- AlV$_{10}$Co$_9$ (space group P6$_3$/mmc): ML-r2SCAN, quasi-harmonic to first order average linear CTE at 300 K (r2SCAN) 8.4 10⁻⁶/K
- Ca$_2$GaSbO$_6$ (space group I4/m): ML-DFT-r2SCAN orientation-averaged linear expansion coefficient α(300 K) 9.2 10⁻⁶/K
- Ni$_2$GeO$_4$ (space group Fd-3m): ML-r2SCAN+U orientation-averaged linear expansion coefficient α(300 K) 5.8 10⁻⁶/K
- Mg$_5$I$_2$O$_{12}$ (space group Pmma): ML-DFT-r2SCAN orientation-averaged linear expansion coefficient α(300 K) 9.0 10⁻⁶/K
- La$_6$Mg$_{23}$Sc$_2$TiC (space group P-6m2): ML-r2SCAN, quasi-harmonic to first order average linear CTE at 300 K (r2SCAN) 15.8 10⁻⁶/K
- TlGa$_7$Sb$_8$ (space group F-43m): ML-r2SCAN+rVV10 orientation-averaged linear expansion coefficient α(300 K) 6.8 10⁻⁶/K
- Ta$_2$AlN (space group P6$_3$/mmc): ML-r2SCAN, quasi-harmonic to first order average linear CTE at 300 K (r2SCAN) 6.4 10⁻⁶/K
- Sr5CaMg6 (space group Immm): ML-r2SCAN, quasi-harmonic to first order average linear CTE at 300 K (r2SCAN) 21.0 10⁻⁶/K
- Mg$_3$Mn$_{20}$NbC$_2$N$_{16}$ (space group Pnma): ML-r2SCAN, quasi-harmonic to first order average linear CTE at 300 K (r2SCAN) 9.7 10⁻⁶/K
- Cu$_3$Ag (space group P4/nmm): ML-r2SCAN, quasi-harmonic to first order average linear CTE at 300 K (r2SCAN) 17.5 10⁻⁶/K
- Zr2SN (space group P63/mmc): ML-DFT-r2SCAN orientation-averaged linear expansion coefficient α(300 K) 7.9 10⁻⁶/K
- Sc$_2$ZrGa$_6$ (space group P6/mmm): ML-r2SCAN, quasi-harmonic to first order average linear CTE at 300 K (r2SCAN) 13.6 10⁻⁶/K
- Fe$_3$Si (space group P3): ML-DFT-r2SCAN orientation-averaged linear expansion coefficient α(300 K) 11.8 10⁻⁶/K
- EuCuO$_3$ (space group Pnma): ML-DFT-r2SCAN orientation-averaged linear expansion coefficient α(300 K) 8.5 10⁻⁶/K
- Hf$_2$Ti$_{28}$GeSb$_7$C$_8$ (space group C2/c): ML-r2SCAN, quasi-harmonic to first order average linear CTE at 300 K (r2SCAN) 7.6 10⁻⁶/K
- Ga$_2$W$_3$N$_6$ (space group P6$_3$/mcm): ML-r2SCAN, quasi-harmonic to first order average linear CTE at 300 K (r2SCAN) 5.5 10⁻⁶/K
- Cd$_2$SbAsPt$_4$ (space group I-4): ML-r2SCAN, quasi-harmonic to first order average linear CTE at 300 K (r2SCAN) 10.0 10⁻⁶/K
- La2Ge3Si (space group Imm2): ML-r2SCAN, quasi-harmonic to first order average linear CTE at 300 K (r2SCAN) 14.9 10⁻⁶/K
- Mn3SbTePd3S6 (space group P-6m2): ML-r2SCAN, quasi-harmonic to first order average linear CTE at 300 K (r2SCAN) 12.6 10⁻⁶/K
- Fe$_3$Co$_7$ (space group C2/m): ML-DFT-r2SCAN orientation-averaged linear expansion coefficient α(300 K) 8.8 10⁻⁶/K
- ReB (space group Cmcm): ML-r2SCAN, quasi-harmonic to first order average linear CTE at 300 K (r2SCAN) 4.8 10⁻⁶/K
- TiMo2 (space group Fd-3m): ML-DFT-r2SCAN orientation-averaged linear expansion coefficient α(300 K) 5.2 10⁻⁶/K
- BaPbAl$_4$O$_2$(BO$_3$)$_4$ (space group R-3): ML-DFT-r2SCAN orientation-averaged linear expansion coefficient α(300 K) 3.4 10⁻⁶/K
- monazite-type YPO$_4$: ML-r2SCAN, quasi-harmonic to first order average linear CTE at 300 K (r2SCAN) 7.5 10⁻⁶/K